# Approximate values from a learned model for known or invented materials (not first-principles results)

- Sr0.5Pb0.5Hf0.25Ti0.75O3/strontium stannate heterojunction on NdScO3(001): an ML model of a dielectric-dependent hybrid+SOC (remark: this method failed a lab check) conduction band discontinuity ΔE_c (positive if higher in SrSnO3) 0.10 eV
- β-(In0.125Ga0.875)2O3/β-AlIn0.25Ga0.75O3 heterojunction on β-Al0.5In0.25Ga1.25O3(−201): an ML model of a dielectric-dependent hybrid+SOC (remark: this method failed a lab check) conduction band discontinuity ΔE_c (positive if higher in β-AlIn0.25Ga0.75O3) 0.64 eV
- NaTa0.5Nb0.5O3/LaGa0.25Sc0.75O3 heterojunction on SrTiO3(001): an ML model of a dielectric-dependent hybrid+SOC (remark: this method failed a lab check) conduction band discontinuity ΔE_c (positive if higher in LaGa0.25Sc0.75O3) 2.81 eV
- PbHf0.25Ge0.75O3/Sr0.5Pb0.5TiO3 heterojunction on Ba0.5Sr0.5TiO3(001): an ML model of a dielectric-dependent hybrid+SOC (remark: this method failed a lab check) conduction band discontinuity ΔE_c (positive if higher in Sr0.5Pb0.5TiO3) -0.18 eV
- KNbO3/Sr0.5Ca0.5Hf0.25Sn0.75O3 on KNbO3(001): an ML model of a dielectric-dependent hybrid+SOC (remark: this method failed a lab check) conduction band discontinuity ΔE_c (positive if higher in Sr0.5Ca0.5Hf0.25Sn0.75O3) 1.96 eV
- Ba0.5Pb0.5TiO3/potassium tantalate heterojunction on BiSc0.25In0.75O3(001): an ML model of a dielectric-dependent hybrid+SOC (remark: this method failed a lab check) conduction band discontinuity ΔE_c (positive if higher in KTaO3) 0.27 eV
- PbTiO3/KNbO3 on CaHf0.5Sn0.5O3(001): an ML model of a dielectric-dependent hybrid+SOC (remark: this method failed a lab check) conduction band discontinuity ΔE_c (positive if higher in KNbO3) -0.47 eV
- Ba0.5Pb0.5ZrO3/barium titanate heterojunction on SrTiO3(001): an ML model of a dielectric-dependent hybrid+SOC (remark: this method failed a lab check) conduction band discontinuity ΔE_c (positive if higher in BaTiO3) -1.10 eV
- β-Al0.75In0.25GaO3/β-(Al0.375Ga0.625)2O3 heterojunction on β-Al1.25Ga0.75O3(001): an ML model of a dielectric-dependent hybrid+SOC (remark: this method failed a lab check) conduction band discontinuity ΔE_c (positive if higher in β-Al0.75Ga1.25O3) 0.31 eV
- barium zirconate/bismuth scandate heterojunction on PrScO3(001): an ML model of a dielectric-dependent hybrid+SOC (remark: this method failed a lab check) conduction band discontinuity ΔE_c (positive if higher in BiScO3) -0.61 eV
- Sr0.5Pb0.5ZrO3/PbZr0.75Sn0.25O3 heterojunction on CaSnO3(001): an ML model of a dielectric-dependent hybrid+SOC (remark: this method failed a lab check) conduction band discontinuity ΔE_c (positive if higher in PbZr0.75Sn0.25O3) -1.14 eV
- Sr0.5Pb0.5HfO3/BaSnO3 on Ba0.5Pb0.5Hf0.25Sn0.75O3(001): an ML model of a dielectric-dependent hybrid+SOC (remark: this method failed a lab check) conduction band discontinuity ΔE_c (positive if higher in BaSnO3) -2.55 eV
- KTa0.75Nb0.25O3/sodium tantalate heterojunction on KSbO3(001): an ML model of a dielectric-dependent hybrid+SOC (remark: this method failed a lab check) conduction band discontinuity ΔE_c (positive if higher in NaTaO3) 0.61 eV
- Y0.5Bi0.5ScO3/BaZr0.5Sn0.5O3 heterojunction on KTaO3(001): an ML model of a dielectric-dependent hybrid+SOC (remark: this method failed a lab check) conduction band discontinuity ΔE_c (positive if higher in BaZr0.5Sn0.5O3) 1.13 eV
- Ca0.5Pb0.5TiO3/yttrium orthoaluminate heterojunction on SrTiO3(001): an ML model of a dielectric-dependent hybrid+SOC (remark: this method failed a lab check) conduction band discontinuity ΔE_c (positive if higher in YAlO3) 3.16 eV
- β-Al0.25In0.5Ga1.25O3/β-(Al0.75In0.25)2O3 heterojunction on β-Ga2O3(010): an ML model of a dielectric-dependent hybrid+SOC (remark: this method failed a lab check) conduction band discontinuity ΔE_c (positive if higher in β-Al1.5In0.5O3) 1.13 eV
- β-Al1.5Ga0.5O3/β-Ga2O3 on β-Al0.5Ga1.5O3(001): an ML model of a dielectric-dependent hybrid+SOC (remark: this method failed a lab check) conduction band discontinuity ΔE_c (positive if higher in β-Ga2O3) -1.33 eV
- β-Al1.25In0.25Ga0.5O3/β-(In0.125Ga0.875)2O3 heterojunction on β-Al0.5Ga1.5O3(001): an ML model of a dielectric-dependent hybrid+SOC (remark: this method failed a lab check) conduction band discontinuity ΔE_c (positive if higher in β-In0.25Ga1.75O3) -0.84 eV
- Ba0.5Sr0.5ZrO3/yttrium scandate heterojunction on Sr0.5Pb0.5ZrO3(001): an ML model of a dielectric-dependent hybrid+SOC (remark: this method failed a lab check) conduction band discontinuity ΔE_c (positive if higher in YScO3) 1.22 eV
- K0.5Na0.5TaO3/Ba0.5Ca0.5Zr0.25Hf0.75O3 heterojunction on Ba0.5Ca0.5TiO3(001): an ML model of a dielectric-dependent hybrid+SOC (remark: this method failed a lab check) conduction band discontinuity ΔE_c (positive if higher in Ba0.5Ca0.5Zr0.25Hf0.75O3) 1.77 eV
- Sr0.5Pb0.5TiO3/BiAlO3 heterojunction on LaAl0.5Sc0.5O3(001): an ML model of a dielectric-dependent hybrid+SOC (remark: this method failed a lab check) conduction band discontinuity ΔE_c (positive if higher in BiAlO3) -0.18 eV
- BiGaO3/silver niobate heterojunction on CaZr0.75Ti0.25O3(001): an ML model of a dielectric-dependent hybrid+SOC (remark: this method failed a lab check) conduction band discontinuity ΔE_c (positive if higher in AgNbO3) -0.91 eV
- Ba0.5Sr0.5Hf0.25Sn0.75O3/strontium hafnate heterojunction on CaTiO3(001): an ML model of a dielectric-dependent hybrid+SOC (remark: this method failed a lab check) conduction band discontinuity ΔE_c (positive if higher in SrHfO3) 1.08 eV
- β-(Al0.375Ga0.625)2O3/β-(In0.125Ga0.875)2O3 heterojunction on β-AlGaO3(−201): an ML model of a dielectric-dependent hybrid+SOC (remark: this method failed a lab check) conduction band discontinuity ΔE_c (positive if higher in β-In0.25Ga1.75O3) -0.73 eV
- La0.5Bi0.5Al0.75Sc0.25O3/bismuth indate heterojunction on LSAT(001): an ML model of a dielectric-dependent hybrid+SOC (remark: this method failed a lab check) conduction band discontinuity ΔE_c (positive if higher in BiInO3) 0.07 eV
- Ca0.5Pb0.5HfO3/YInO3 on KNbO3(001): an ML model of a dielectric-dependent hybrid+SOC (remark: this method failed a lab check) conduction band discontinuity ΔE_c (positive if higher in YInO3) -0.33 eV
- β-Al0.5Ga1.5O3/β-In2O3 on β-Ga2O3(001): an ML model of a dielectric-dependent hybrid+SOC (remark: this method failed a lab check) conduction band discontinuity ΔE_c (positive if higher in β-In2O3) -1.58 eV
- La0.5Y0.5Ga0.25Sc0.75O3/strontium zirconate heterojunction on K0.5Ag0.5NbO3(001): an ML model of a dielectric-dependent hybrid+SOC (remark: this method failed a lab check) conduction band discontinuity ΔE_c (positive if higher in SrZrO3) -1.08 eV
- K0.5Na0.5TaO3/SrHfO3 on Sr0.5Pb0.5SnO3(001): an ML model of a dielectric-dependent hybrid+SOC (remark: this method failed a lab check) conduction band discontinuity ΔE_c (positive if higher in SrHfO3) 2.28 eV
- β-Al0.25In0.5Ga1.25O3/β-Al0.5In0.5GaO3 heterojunction on β-Al1.25In0.25Ga0.5O3(001): an ML model of a dielectric-dependent hybrid+SOC (remark: this method failed a lab check) conduction band discontinuity ΔE_c (positive if higher in β-Al0.5In0.5GaO3) 0.16 eV
- β-Al0.75Ga1.25O3/β-Al1.5Sc0.25Y0.25O3 on β-Al1.5In0.25Ga0.25O3(001): an ML model of a dielectric-dependent hybrid+SOC (remark: this method failed a lab check) conduction band discontinuity ΔE_c (positive if higher in β-Al1.5Sc0.25Y0.25O3) 1.09 eV
- K0.5Na0.5Ta0.25Nb0.75O3/CaHf0.75Ge0.25O3 heterojunction on KTaO3(001): an ML model of a dielectric-dependent hybrid+SOC (remark: this method failed a lab check) conduction band discontinuity ΔE_c (positive if higher in CaHf0.75Ge0.25O3) 3.09 eV